Estimates for ideal, clean interfaces

At the ML-r2SCAN+rVV10 level, hexagonal Be(10-10)/fcc Al(111) shows a work of separation of 2.26 J/m². At the ML-r2SCAN+rVV10 level, fcc Rh(100)/cubic MgAg(100) shows a work of separation of 3.45 J/m². At the ML-r2SCAN+rVV10 level, Fm-3m Co(110) on P6422 TaSi2(10-11) shows a work of separation of 4.95 J/m². According to ML-r2SCAN+rVV10, I4/mcm Ta5Si3(110) on Aea2 Si2CN4(100) (remark: this method failed a lab check: work of separation) has a work of separation of 2.56 J/m². According to ML-r2SCAN+rVV10, orthorhombic NbB(010)/tetragonal Bi2O2Te(101) (remark: this method failed a lab check: work of separation) has a work of separation of 2.84 J/m². According to ML-r2SCAN+rVV10, α2-Ti3Al(10-10)/monoclinic Ag2ZnSiO4(010) (remark: this method failed a lab check: work of separation) has a work of separation of 3.26 J/m². At the ML-r2SCAN+rVV10 level, trigonal IrGe4(10-11)/pyrite-type PtAs2(100) (remark: this method failed a lab check: work of separation) shows a work of separation of 1.68 J/m². At the ML-r2SCAN+rVV10 level, Fm-3m SnTe(100) on Cmce P(010) shows a work of separation of 0.39 J/m². At the ML-r2SCAN+rVV10 level, Fm-3m HoS(100) on P21/m ZrTe3(10-1) shows a work of separation of 1.07 J/m². According to ML-r2SCAN+rVV10, L21 Co2FeAl(111)/orthorhombic SrGd2O4(001) (remark: this method failed a lab check: work of separation) has a work of separation of 1.51 J/m². At the ML-r2SCAN+rVV10 level, monoclinic HfTe3(001)/cubic ZnS(100) (remark: this method failed a lab check: work of separation) shows a work of separation of 0.37 J/m². According to ML-r2SCAN+rVV10, cubic TiW(110) [bcc (110)]/cubic CeO2(110) (remark: this method failed a lab check: work of separation) has a work of separation of 2.9 J/m². According to ML-r2SCAN+rVV10, MgTiO3(0001) with a Ca(001) overlayer (remark: this method failed a lab check: a work of adhesion's change between two substrates) has a work of separation of 1.63 J/m². According to ML-r2SCAN+rVV10, WC-type MoP(10-11)/CsCl-type TlCl(110) (remark: this method failed a lab check: work of separation) has a work of separation of 1.01 J/m². At the ML-r2SCAN+rVV10 level, D03 Fe3Si(100)/tetragonal CuAu(001) shows a work of separation of 4.25 J/m². According to ML-r2SCAN+rVV10, P4/mmm TiAlN2(110) [rock salt (100)] on I4/mmm XeF2(101) (remark: this method failed a lab check: work of separation) has a work of separation of 3.87 J/m².